Cu5Ni3Mo (C2/m) by ML-r2SCAN meta-GGA → mean sound speed 3.02 km/s
LaMg2Al3Ga6 (#44) by ML-r2SCAN meta-GGA → mean sound speed 2.52 km/s